ML-r²SCAN gives the platinum–phosphorus anti-site defect pair in PtTmP (#187) (charge: 0) an energy to exchange two nearby atoms of 2.06 eV.
ML-r²SCAN gives Ru2Ba2Si2C (#12) a bulk modulus of 60 GPa.
ML-r²SCAN gives Ta9La2Bi (P-3) a formation energy of 0.07 eV/atom.
an ML model of the study of a defect (r²SCAN, against HSE06's band edges) gives Al_Ge in Ba5Ge2N6 (#15) (remark: further charges may be stable) a defect's formation energy in mid-gap, under the growth that favours it of 0.67 eV.
ML-HSE06+D3 gives Zn5SeS4 (R3m) a formation energy of -0.93 eV/atom.
ML-r²SCAN+rVV10 predicts that a Ba2BiSbO6(10-14)/Ti(0001) stack (remark: this method failed a lab check) has a work of separation of 4.45 J/m².
an ML model of the study of adsorption in HSE06 (starting from r²SCAN's structures) predicts that the (001) GaCu4Fe surface (#129) has an adsorption energy of CO by HSE06 of -0.74 eV.
ML-HSE06 gives KTlReF6 (P-31c) an electronic permittivity of 2.25.
ML-r²SCAN predicts that the (102) Ga2Zn6Ca surface (#123) has a work function of 4.06 eV.
ML-HSE06 with spin–orbit coupling gives In0.75Ga0.25P/Al0.0625Ga0.9375As0.8125P0.1875 on Ge(110) (remark: this method failed a lab check) an electron barrier from the first layer into the second of 0.10 eV.
ML-r²SCAN with HSE06 band edges gives a film of Ti3SiC2 on GaN(000-1) (remark: this method failed a lab check) an electron barrier of 0.30 eV.
ML-r²SCAN predicts that the (10-10) PdSc surface (#194) has a work function of 3.38 eV.
ML-r²SCAN gives a WZr gate electrode on amorphous HfO2 (remark: a learned potential made the glass; this method failed a lab check) an effective work function of 3.54 eV.
ML-r²SCAN predicts that Mg2Ir2Si (#156) has a resistivity at 300 K of 16.9 μΩ cm.
ML-r²SCAN, quasi-harmonic to first order gives Li2SiAs2 (Ibam) a mean linear thermal expansion at 300 K by r2SCAN of 22.3 10⁻⁶/K.
ML-r²SCAN gives a film of VSi2 on 3C-SiC(001) an interface energy of 2.66 J/m².
ML-HSE06 predicts that Cu2MgCr4S8 (R-3m) has an electronic permittivity of 8.6.
ML-r²SCAN with HSE06's shift predicts that amorphous Al65Ca18W17 oxide (remark: a learned potential made the glass; this method failed a lab check) has a predicted Tauc gap of 4.56 eV.
ML-r²SCAN+rVV10 with HSE06 band edges predicts that the Gd2O3(110)/BP(111)B interface, coincidence cell 2 (remark: 4f levels left out) has a valence offset (film less substrate) of -3.27 eV.
ML-r²SCAN+rVV10 with HSE06 band edges predicts that CuScO2(11-20) covered by Pt(100), coincidence cell 2 (remark: this method failed a lab check) has an electron barrier of 2.53 eV.
ML-r²SCAN predicts that the (001) SnAu4Ag surface (#5) has a surface energy of 0.72 J/m2.
ML-r²SCAN, from the Fermi surface gives AlPtNb (#189) a mean plasma frequency of 2.43 eV.
ML-r²SCAN gives Mo on 4H-SiC(0001) an interface energy of 1.86 J/m².
ML-HSE06 with spin–orbit coupling gives the interface of Ge with In0.1875Al0.3125Ga0.5As0.8125Sb0.1875, pseudomorphic on GaAs(001) (remark: this method failed a lab check) a hole barrier from the first layer into the second of 0.37 eV.